# ML estimates for possibly hypothetical materials (not calculations)

Crystal	Symmetry	Functional	Refractive index
cubic Na₃P	P2₁3, cubic	ML-r²SCAN	2.59
tetragonal Sr₁₂Zr₈Mo₃WO₃₆	P4̄2₁m, tetragonal	ML-HSE	2.19
Ba4MgS5	Immm	ML-HSE	2.11
tetragonal Li₂CN₂	I4/mmm, tetragonal	ML-r²SCAN	1.638
orthorhombic TlF₂	Cmce, orthorhombic	ML-PBEsol+U	1.82
monoclinic LaY₃Al₄O₁₂	Pm, monoclinic	ML-HSE	1.94
CaMg7Be7ZnO16	Pca21	ML-HSE	1.75
monoclinic BY₃Sc₄O₁₂	Pm, monoclinic	ML-r²SCAN	2.05